Learned estimates of DFT results:

crystal; symmetry; system; theory; ionization potential [eV]
Au2SnTeS2; Imm2; (100) surface, from the bulk band edges; ML-r2SCAN+rVV10; 5.38